ML-r²SCAN+rVV10 gives bilayer TaF4 (remark: this method failed a lab check) an interlayer separation energy of 0.444 J/m2.

ML-DFT (r2SCAN) predicts that Zr4Co3Ru in Pmmm, orthorhombic has a modulus of rigidity of 72 GPa.